Estimates for ideal, clean interfaces

[ML-estimated r2SCAN+rVV10] Fd-3m HfW2(110) on C2/c Y2MoO6(010) (remark: this method failed a lab check: work of separation): work of separation = 3.15 J/m²
[ML-estimated r2SCAN+rVV10] orthorhombic YGe3(010) on a rutile RuO2(110) substrate: work of separation = 3.5 J/m²
[ML-estimated r2SCAN+rVV10] hexagonal NbAu2(10-11) on a cubic K2SnCl6(110) substrate (remark: this method failed a lab check: work of separation): work of separation = 1.07 J/m²
[ML-estimated r2SCAN+rVV10] Fm-3m LiBr(100) on Fm-3m KCl(100): work of separation = 0.2 J/m²